{"compound": "Al0.0625Ga0.9375As0.5P0.0625Sb0.4375/InAs0.875Sb0.125 on InP(001)", "method": "ML-HSE06 + SOC", "remark": "this method failed a lab check", "valence band offset ΔE_v (positive if lower in InAs0.875Sb0.125) [eV]": 0.0}